Estimates, from a fitted model

# ML-estimated band-gap energy [eV]; ML-estimated characteristic Debye temperature [kelvins]
Tb2S0.8Se0.2O2, 3.83 373
P0.6As1.4Se3, 2.02 173
Cs$_2$AgBi$_{0.39}$Sb$_{0.61}$Br$_6$, 2.14 138
NaIn$_3$O$_5$, 3.31 411
K2Y2Pd3O10, 1.37 443
Co3Fe4V6O24, 1.46 478
MnTa$_{24}$O$_{41}$, 0.42 402
Cs$_3$NaGe$_3$Se$_8$, 2.19 139